## α-BaCaAlF7, (001) surface
ML-DFT (r2SCAN) results
VBM depth below vacuum: 7.7 eV

## In0.1875Al0.5Ga0.3125P/GaAsSb (68.75% Sb) interface on InP(001)
ML-HSE06+SOC results
remark: this method failed a lab check
CBO (second layer − the first layer): 0.1 eV